# Estimates from a network trained on simulations for possibly hypothetical materials (not simulated directly)

Calculations on ordered K2Sn0.5Si0.5Se3 (P2_1/c, monoclinic) with ML-r2SCAN yield a vibrational free energy (50 K) of 24.1 meV/atom.
With ML-r2SCAN+rVV10, we obtain for Zn2SrSb2 (Pnma, orthorhombic) a vibrational free energy (50 K) of 19.9 meV/atom.
With ML-r2SCAN, we obtain for ZnSrGe (P4/nmm, tetragonal) a vibrational free energy (50 K) of 21.9 meV/atom.
Calculations on HgTlICl2 (P2_1/m, monoclinic) with ML-r2SCAN+rVV10 yield a vibrational free energy (50 K) of 13.9 meV/atom.